Wherever a method is named below, the value is a machine-learned estimate of what it would give, not a calculation or measurement. Some random noise has been added.

With exchange and correlation described by ML-r2SCAN+rVV10, the relaxed work of separation for the Au(111)/orthorhombic perovskite-type LaGaO3(010) junction incorporating S at an areal density of 11.6 nm^-2 (remark: this method failed a lab check: a work of adhesion's change between two substrates) is about 0.7 J m-2.
What does ML-r2SCAN give for the interfacial dopant segregation energy of the Yb3Si5/Ge(100) interface with the Pt interstitial (remark: an idealized interface)? -1.7 eV.
The segregation energy (energy change on moving the dopant from inside the semiconductor to its most stable interface site) that ML-r2SCAN assigns to interstitial Mn at the interface between Sn and Si(110) (remark: an idealized interface) is -1.7 eV.
The ML-r2SCAN+rVV10 result for the impurity-modified work of separation of the TiN(001)/TiSi-ended Mn5Si3-type Ti5Si3(0001) stack with 0.43 ML of N between the layers (remark: this method has passed no lab check, and failed one on pairs that react) is 1.2 J m-2.
For a complex of an oxygen vacancy and a ruthenium interstitial defect (V_O–Ru_i) in HfSiO4 (I4_1/amd), the ML-HSE06 Eb (neutral pair from neutral constituents, positive = bound) is about 3.6 eV.
